# Neural-network predictions for possibly hypothetical materials (not simulated directly)

[ML-r²SCAN with hybrid band edges] InGaAs₂/a-Hf₀.₉B₀.₁O₁.₉₅ interface (remark: a learned potential made the glass; this method failed a lab check): electron barrier = 3.0 eV
[ML-r²SCAN with hybrid band edges] amorphous In0.9Al0.1O1.5 on GaN (remark: a learned potential made the glass; this method failed a lab check): electron barrier = -1.4 eV
[ML-r²SCAN with hybrid band edges] amorphous Ti0.6Sc0.4O1.8 on monolayer MoTe2 (remark: a learned potential made the glass; this method failed a lab check): electron barrier = 0.5 eV
[ML-r²SCAN with hybrid band edges] Ge/a-Si₀.₇Al₀.₃O₁.₈₅ interface (remark: a learned potential made the glass; this method failed a lab check): electron barrier = 4.3 eV
[ML-r²SCAN with hybrid band edges] MoTe₂ monolayer/a-Sc₀.₇Ta₀.₃O₁.₈ interface (remark: a learned potential made the glass; this method failed a lab check): electron barrier = 1.6 eV
[ML-r²SCAN with hybrid band edges] amorphous Hf0.6Sc0.4O1.31N0.33 on Si (remark: a learned potential made the glass; this method failed a lab check): electron barrier = 1.2 eV
[ML-r²SCAN with hybrid band edges] 4H-SiC/a-Y₀.₇Zn₀.₃O₁.₃₅ interface (remark: a learned potential made the glass; this method failed a lab check): electron barrier = -0.5 eV
[ML-r²SCAN with hybrid band edges] 4H-SiC/a-Si₀.₇Nd₀.₃O₁.₈₅ interface (remark: a learned potential made the glass; this method failed a lab check; 4f levels left out): electron barrier = 2.1 eV
[ML-r²SCAN with hybrid band edges] GaN/a-Ti₀.₇Hf₀.₃O₁.₇₁N₀.₁₉ interface (remark: a learned potential made the glass; this method failed a lab check): electron barrier = 0.6 eV
[ML-r²SCAN with hybrid band edges] 4H-SiC/a-TiO₁.₂₂P₀.₅₂ interface (remark: a learned potential made the glass; this method failed a lab check): electron barrier = -0.4 eV
[ML-r²SCAN with hybrid band edges] MoS₂ monolayer/a-TiO₁.₄₅N₀.₃₆ interface (remark: a learned potential made the glass; this method failed a lab check): electron barrier = 0.3 eV
[ML-r²SCAN with hybrid band edges] 4H-SiC/a-Mg₀.₅Ga₀.₅O₁.₀₇N₀.₁₂ interface (remark: a learned potential made the glass; this method failed a lab check): electron barrier = -0.8 eV
[ML-r²SCAN with hybrid band edges] amorphous Ti2P2O7 on GaN (remark: a learned potential made the glass; this method failed a lab check): electron barrier = 1.8 eV
[ML-r²SCAN with hybrid band edges] amorphous Zr0.6Al0.4O1.1N0.47 on 4H-SiC (remark: a learned potential made the glass; this method failed a lab check): electron barrier = 0.0 eV
[ML-r²SCAN with hybrid band edges, after melting in r²SCAN] InGaAs₂/a-La₀.₇Si₀.₃O₁.₆₅ interface (remark: this method failed a lab check): electron barrier = 3.3 eV
[ML-r²SCAN with hybrid band edges] 4H-SiC/a-Si₀.₇Sc₀.₃O₁.₅₉N₀.₁₈ interface (remark: a learned potential made the glass; this method failed a lab check): electron barrier = 2.2 eV